Estimated by a model fitted to DFT

ZnS in F-43m, Sc migration by the vacancy mechanism, zinc-blende, on Zn's site, paired with a vacancy of Zn, charge -1 | ML-r2SCAN | long-range migration barrier: 1.43 eV
LaAlO3 in R-3c, interstitial tungsten diffusion, rhombohedral, charge +6 | ML-predicted HSE06 | migration energy: 3.49 eV
TiC, Sn_C–V_C pair, rock-salt | ML-predicted r2SCAN | long-range migration barrier: 5.32 eV
wurtzite ZnO, diffusing Zr interstitials with charge +2 | ML-r2SCAN | migration barrier: 1.14 eV
SrTiO3, interstitially diffusing F [-1], tetragonal | ML-r2SCAN | energy barrier for diffusion (excluding formation): 1.2 eV
SiC in P63mc, Cl on C moving with a neighbouring V_C in charge state +1, 4H | estimated r2SCAN | diffusion barrier: 4.03 eV
In2O3, -3 state of interstitially diffusing N, bixbyite | ML-estimated HSE06 | migration energy: 2.06 eV
zinc-blende GaSb, +3 state of interstitial Lu atoms | surrogate HSE06 | migration barrier: 1.49 eV